Calculated results with some random noise added

According to approximate HSE06, O substituting for S paired with a H_i interstitial in molybdenite (MoS2) [P63/mmc] has a ε(+1/0) − E_V of 0.92 eV.
At the approximate HSE06 level, B on C's site next to Ga on Si's site in 4H-SiC [P63mc] shows a ε(-1/-2) above the valence band maximum of 1.8 eV.
At the approximate HSE06 level, a complex of C in place of one O atom and Nb replacing a Hf atom in monoclinic HfO2 [P21/c] shows a pair binding energy at total charge +4 of -0.45 eV.
According to approximate HSE06, C substituting for As paired with substitutional Te on the As site at nearest-neighbour distance in CuAu-I ordered InGaAs2 (an ordered alloy) has a neutral binding energy of 0.83 eV.
According to approximate HSE06, P on the Si site paired with P replacing a Si atom in Si2N2O [Cmc21] has a ε(+2/0) referenced to the valence band edge of 3.13 eV.
At the approximate HSE06 level, the 1NN complex of Hf occupying one Al site with a vacancy left by a missing Al atom in rhombohedral LaAlO3 [R-3c] shows a binding energy with the Fermi level at mid-gap of 0.59 eV.
At the approximate HSE06 level, Sn on the Si site next to a missing O atom in α-quartz SiO2 (remark: Sn_Si–v_O(+2) may not be converged) shows a position of the +2/0 level above the VBM of 1.64 eV.
At the approximate r2SCAN level, the Pt interstitial with charge 0 in BN [F-43m] (zinc-blende) shows a diffusion barrier (in all three dimensions) of 4.3 eV.
At the approximate HSE06 level, one As atom in place of a host Si atom as a nearest neighbour of the Pt_Si substitutional defect in silicon shows an energy gain upon As_Si(+1) + Pt_Si(-1) + e⁻ → As_Si–Pt_Si(-1) of 0.57 eV.
According to approximate HSE06, Hf on the Si sublattice directly beside P occupying one Si site in β-Si3N4 [P63/m] has a binding energy of the pair in charge state +1 of 0.14 eV.
At the approximate HSE06 level, the Cl_Te–V_Te complex with charge +3 in CdTe (zinc-blende) (remark: The guest and the vacancy have formal charges of one sign, so they may repel, and be kept together only by the definition; The lowest form's or the saddle's largest moves, in the smaller cell and then in HSE06, add up to over 0.8 Å, so HSE06's value is less sure) shows a migration barrier (in all three dimensions) of 0.68 eV.
According to approximate r2SCAN, Br migration by the interstitial mechanism in SiGe [F-43m] (ordered zinc-blende, charge +1) (remark: At the highest saddle the closed shell isn't the lowest electronic state) has a long-range migration barrier (in all three dimensions) of 1.95 eV.